Surrogate-model predictions

compound, theory, remark, result
TiSi₂ (010) [Fddd]/Ti₃AlN (100) [Pm3̄m], estimated r2SCAN+rVV10, -, work per unit area to separate the interface into two free surfaces 2.75 J m⁻²
HfN (100) [Fm3̄m]/LaCuO₂ (011̄2) [R3̄m], estimated r2SCAN+rVV10, this method failed a lab check: work of separation, work per unit area to separate the interface into two free surfaces 1.49 J m⁻²
Nb₂C (011) [Pnma]/NdOCl (001) [P4/nmm], estimated r2SCAN+rVV10, this method failed a lab check: work of separation, work per unit area to separate the interface into two free surfaces 0.83 J m⁻²
CaCd₂As₂ (0001) [P3̄m1]/NiTiO₃ (0001) [R3̄], estimated r2SCAN+rVV10, -, work per unit area to separate the interface into two free surfaces 1.2 J m⁻²
Y-terminated YB₂ (0001) (aluminium diboride structure)/Sn (100) interface, estimated r2SCAN+rVV10, "this method has passed no lab check, and failed one on pairs that react", reversible work per unit area to separate the interface into two free surfaces 2.32 J m⁻²
Mo₂N (101) (anti-anatase structure)/AgMg (110) interface, estimated r2SCAN+rVV10, "this method has passed no lab check, and failed one on pairs that react", reversible work per unit area to separate the interface into two free surfaces 2.72 J m⁻²
P63/mmc Ta3AlC2(0001) on Pa-3 PdAs2(111), estimated r2SCAN+rVV10, -, work per unit area to separate the interface into two free surfaces 3.77 J m⁻²
V-terminated SrVO₃ (001) (cubic perovskite structure)/Ti (0001) interface, estimated r2SCAN+rVV10, "this method has passed no lab check, and failed one on pairs that react", reversible work per unit area to separate the interface into two free surfaces 3.99 J m⁻²
IrF₃ (0001) [R3̄c]/Fe₂O₃ (0001) [R3̄c], estimated r2SCAN+rVV10, -, work per unit area to separate the interface into two free surfaces 2.53 J m⁻²
Pnma BaCu2Se2(001) on R-3m RbDyO2(10-14), estimated r2SCAN+rVV10, -, work per unit area to separate the interface into two free surfaces 0.89 J m⁻²
Ta-terminated TaN (101̄1) (tungsten carbide structure)/Bi (0001) interface, estimated r2SCAN+rVV10, "this method has passed no lab check, and failed one on pairs that react", reversible work per unit area to separate the interface into two free surfaces 1.57 J m⁻²
Fm-3m PtIn2(111) on Pna21 BeSiN2(010), estimated r2SCAN+rVV10, this method failed a lab check: work of separation, work per unit area to separate the interface into two free surfaces 1.08 J m⁻²